ML-r2SCAN+U predicts that the (100) surface of Ba2HfMoO6 (Fm-3m) (from the bulk band edges) has an ionization energy of 2.83 eV.

ML-r2SCAN predicts that the (110) surface of MgF2 (magnesium fluoride) (P42/mnm) (from the bulk band edges) has an ionization energy of 10.20 eV.